Predictions of a model fitted to DFT (not simulated directly)

Compound  Space group  System  Functional  Result
(010)-oriented Mo35Fe7Te12 surface  Cmmm, #65  -  ML-RPBE  adsorption energy of H by RPBE 0.25 eV
ScSb  Pm-3m  (211) surface  ML-DFT-r2SCAN  adsorption energy of Cl by r2SCAN -1.96 eV
palladium ditelluride (PdTe2)  P-3m1, #164  (0001)-oriented surface  an ML model of the study of adsorption in HSE06 (starting from r2SCAN's structures)  adsorption energy of CO by HSE06 -0.06 eV
(311)-oriented IrNiHfMg surface  F-43m, #216  -  ML-RPBE  adsorption energy of H by RPBE -0.62 eV
cadmium indium telluride (CdIn2Te4)  P21/c, #14  (100)-oriented surface  ML-RPBE  adsorption energy of H by RPBE 0.99 eV
Cu3Ir  Pm-3m  (111) surface  an ML model of the study of adsorption in HSE06 (starting from r2SCAN's structures)  adsorption energy of S by HSE06 -1.58 eV
(131)-oriented AlCo2B2 surface  Cmmm, #65  -  ML-DFT-r2SCAN  adsorption energy of H by r2SCAN -0.40 eV
(30-31)-oriented Si3MoW3 surface  P6/mmm, #191  -  an ML model of the study of adsorption in HSE06+D4 (starting from r2SCAN's structures)  adsorption energy of N by HSE06+D4 -1.57 eV
(101)-oriented Ni2SmP2 surface  P4/nmm, #129  -  ML-DFT-r2SCAN  adsorption energy of H by r2SCAN -0.51 eV
Mg8Ni7RuAl8In8  I-4m2  (103) surface  ML-RPBE  adsorption energy of O by RPBE -1.28 eV
(010)-oriented Th14YLa19Ge4C21 surface  P-1, #2  -  ML-RPBE  adsorption energy of OH by RPBE -2.04 eV
(010)-oriented V2FeSe5 surface  Cmcm, #63  -  ML-DFT-r2SCAN  adsorption energy of H by r2SCAN 0.43 eV
(0001)-oriented Rb5Cl surface  P-3m1, #164  -  ML-RPBE  adsorption energy of H by RPBE 0.06 eV
(10-11)-oriented HfSc7B16 surface  P6/mmm, #191  -  ML-RPBE  adsorption energy of N by RPBE -1.65 eV
Fe3RhSb8  P2/m  (001) surface  an ML model of the study of adsorption in HSE06+D4 (starting from r2SCAN's structures)  adsorption energy of H by HSE06+D4 -0.22 eV
FeCoAl  P4/nmm  (111) surface  ML-DFT-r2SCAN  adsorption energy of OH by r2SCAN -0.99 eV